This document contains no calculations or measurements, only machine-learned estimates of what each named method would give. Some random noise has been added.

Our surrogate r2SCAN+rVV10 estimate of the relaxed film-substrate work of separation for the Zn(0001)/orthorhombic perovskite-type LaScO3(100) interface after the addition of 7.3e14 atoms/cm² of B (remark: this method failed a lab check: a work of adhesion's change between two substrates) is about 1.0 J/m2.
For reference, the surrogate HSE06 pair stabilization energy (energy saved by combining two neutral defects into a neutral complex) for B at an interstitial site immediately neighbouring As at a site normally held by O in monoclinic ZrO2 is 3.1 eV.
Method: surrogate HSE06; property: pair binding energy (energy of the isolated neutral defects minus that of the neutral pair); structure: a single Br atom replacing Sb and Ru at an interstitial site on neighbouring sites in GaSb (F-43m); value: 1.0 eV.
In this work, the relaxed work of separation for the Cu(111)-on-MoO2(-101) (tugarinovite structure) interface carrying 4.9e14 atoms/cm² of Al (remark: not checked against measurements) at the surrogate r2SCAN level is about 1.37 J/m2.
Evaluating the impurity-modified work of separation for Ag(111) in contact with IrO2(110) (rutile structure) across an interface containing Mg at a dose of 4.3e14 cm^-2 (remark: not checked against measurements) with surrogate r2SCAN gives 0.98 J/m2.
The surrogate HSE06 data give the defect-pair binding energy for the nearest-neighbour configuration of a single Zn interstitial and the H_i defect in CdTe (remark: all defects neutral) as about 1.6 eV.
If you need the binding energy for substitutional vanadium as a nearest neighbour of the Li-on-Ge substitution in Ge (Fd-3m) (remark: all defects neutral), surrogate HSE06 gives 2.07 eV.
Surrogate r2SCAN | an interstitial Li atom at an interface site in the Au (fcc)/Si(110) stack (remark: an idealized interface) | interfacial dopant segregation energy | -1.20 eV
The complex binding energy (sum of the two neutral formation energies minus that of the neutral pair) obtained with surrogate HSE06 for Ba at a site normally held by Si as a nearest neighbour of B on a host lattice site in Si is 1.1 eV.
Note on a pair of adjacent defects in hexagonal La2O3 comprising the O vacancy and a single F atom replacing O (remark: all defects neutral): defect-defect binding energy with surrogate HSE06 is -0.13 eV.
For the pairwise binding energy of the first-neighbour pair formed by Pd occupying one Si site and interstitial Li in SiGe, ordered as zinc blende (the real alloy is random) (remark: all defects neutral), surrogate HSE06 yields 1.8 eV.
Using surrogate r2SCAN+rVV10, we find that the relaxed separation work (lower of the values for leaving the impurity on the film or on the substrate) for the Pt(001)-on-TiO2(100) (rutile structure) interface carrying Mn at an areal density of 13.6 nm^-2 (remark: this method failed a lab check: a work of adhesion's change between two substrates) is 2.2 J/m².
The surrogate r2SCAN data give the interface segregation energy (referenced to the dopant inside the semiconductor, negative if the best interface site attracts it) for Co at an interstitial site at the interface of Ca on Si(110) (remark: an idealized interface) as about -2.6 eV.
The segregation energy (minimum dopant energy over interface sites minus its energy within the semiconductor) for interstitial Zr at the Si(001) face beneath a layer of Ca5Ge3 (remark: an idealized interface), according to surrogate r2SCAN, is about -1.1 eV.
Property: best-site segregation energy; system: an interface between ReSi and SiGe(001) containing a single Cu interstitial (remark: an idealized interface); surrogate r2SCAN value: about -1.53 eV.
